| crystal | space group | system | theory | remark | result |
|---|---|---|---|---|---|
| monolayer antimonene on Hf(0001) | - | - | ML-r2SCAN+rVV10 with HSE06 band edges | this method failed a lab check | n-type Schottky barrier 0.8 eV |
| Y<sub>2</sub>AuGa<sub>3</sub> (100) | No. 8 | - | ML-r2SCAN meta-GGA | - | work function Φ 3.1 eV |
| Sc<sub>4</sub>V<sub>2</sub>O<sub>11</sub> | No. 2 | - | ML-r2SCAN+U | - | m<sub>h</sub>* 6 m_0 |
| Y<sub>3</sub>CoSi<sub>2</sub> | No. 62 | Y_Co + Co_Y antisite pair, charge: 0 | ML-r2SCAN meta-GGA | - | energy required to interchange two atoms on nearby lattice sites 2.9 eV |
| Zr<sub>3</sub>TiC | No. 63 | - | ML-r2SCAN meta-GGA | - | shear modulus G 62 GPa |
| Sr<sub>2</sub>TaO<sub>3</sub>P | No. 71 | - | ML-r2SCAN+rVV10 | - | formation energy from the elements -2.8 eV per atom |
| Bi2IrSn | P63/mmc | (10-10) surface | ML-r2SCAN meta-GGA | - | work function Φ 4.2 eV |
| a-SiO<sub>2</sub>/a-HfO<sub>2</sub> heterostructure with a ternary oxide interlayer of 75 cation% Zr and 25 cation% Ta | - | - | ML-r2SCAN meta-GGA | a learned potential made the glass; this method failed a lab check; the HfO2 is largely crystalline | gate threshold voltage shift -0.10 V |
| amorphous La<sub>0.5</sub>Si<sub>0.5</sub>O<sub>1.5</sub>N<sub>0.17</sub>/Ga<sub>2</sub>AsP interface | - | - | ML-r2SCAN with hybrid band edges | a learned potential made the glass; this method failed a lab check | E<sub>c</sub>(La<sub>0.5</sub>Si<sub>0.5</sub>O<sub>1.5</sub>N<sub>0.17</sub>) - E<sub>c</sub>(Ga<sub>2</sub>AsP) 2.2 eV |
| ZnAl<sub>2</sub>Te<sub>3</sub>Se | No. 1 | - | ML-HSE06 hybrid DFT | - | estimated E<sub>g</sub> 2.5 eV |
| a-Al–Sr–Si–O (23.5 at.% Al, 14.3 at.% Sr, 4.2 at.% Si and 58 at.% O) | - | - | an ML model of a learned potential | - | mass density 3.4 g/cm^3 |
| Ti₆ZnB₄ | Cmcm, no. 63 | - | ML-r2SCAN meta-GGA | - | formation energy from the elements -0.7 eV per atom |
| monolayer PtS2 on Cd(10-10) | - | - | ML-r2SCAN+rVV10 | - | rigid work of separation 0.5 J/m2 |
| fcc metallic rhodium | - | V in dilute solid solution | ML-r2SCAN meta-GGA | - | ΔH<sub>sol</sub> (elemental solute reference) -1.7 eV |
| MgScNb<sub>3</sub>VN<sub>6</sub> (0001) | No. 182 | - | ML-r2SCAN meta-GGA | - | E<sub>surf</sub> 2.7 J/m2 |
| BaFeP2O7 | P21/c | at 300 K | ML-r2SCAN+U | - | isotope-pure lattice thermal conductivity (LTC) 1.8 W/(m K) |
| iridium | No. 225 | Ta in dilute solid solution | ML-r2SCAN meta-GGA | - | ΔH<sub>sol</sub> (elemental solute reference) -2.3 eV |
| cubic perovskite cesium trifluorozincate | - | - | ML-r2SCAN meta-GGA | - | static k value 9 |
| CuZn(110) on SrHfO3(001) (orthorhombic perovskite structure) | - | - | ML-r2SCAN+rVV10 | this method failed a lab check | ideal work of separation (W<sub>sep</sub>) 1.1 J/m2 |
| germanium oxide | No. 136 | H in an interstitial position (H<sub>i</sub>), Δμ at the growth limit of lowest defect ΔH<sub>f</sub> | ML-r2SCAN with HSE06 band edges | further charges may be stable | defect formation enthalpy with the Fermi energy at midgap 0.4 eV |
| La<sub>5</sub>Ni<sub>4</sub>Sn<sub>10</sub> | No. 127 | - | ML-r2SCAN meta-GGA | - | formation energy from the elements -0.7 eV per atom |
| Hg<sub>8</sub>Te<sub>7</sub>Se | No. 216 | migration of the Se interstitial, path: the easiest | ML-r2SCAN+rVV10 on a learned potential's paths | - | activation energy for migration 0.4 eV |
| PbI<sub>2</sub>(0001) (P6<sub>3</sub>mc) [4H polytype] with a Lu<sub>2</sub>SiO<sub>5</sub>(11-1) (C2/c) overlayer | - | - | ML-r2SCAN+rVV10 with HSE06 band edges | - | E<sub>v</sub>(Lu<sub>2</sub>SiO<sub>5</sub>) - E<sub>v</sub>(PbI<sub>2</sub>) -0.8 eV |
| Ti3NbNi4B4 | Cmmm | (511) surface | ML-r2SCAN meta-GGA | - | work function Φ 4.4 eV |